Estimated by a model fitted to DFT

| Compound | Theory | Work of separation W_sep [J/m^2] |
|---|---|---|
| Sr₃P₂O₈(011̄2)/c-BN(110) interface | ML-estimated r2SCAN+rVV10 | 1.09 |
| PtSn(101̄1)/Na(100) interface | ML-estimated r2SCAN+rVV10 | 1.79 |
| AlB2-type YSi₂(101̄1)/HfB₂(101̄1) interface | ML-estimated r2SCAN+rVV10 | 2.38 |
| NbRu(101)/TaNi₂(110) interface | ML-estimated r2SCAN+rVV10 | 4.74 |